MgS/GaAs$_{1-x}$P$_{x}$ (x = 0.25) heterojunction, strained to GaAs (001) | ML-HSE06 + spin-orbit coupling (remark: this method failed a lab check) | hole barrier from the first layer into the second -2.34 eV
Al$_{3}$Sc(111) bonded to LaScO$_{3}$(001) | ML-r2SCAN+rVV10 with HSE06 band edges | electron barrier 1.80 eV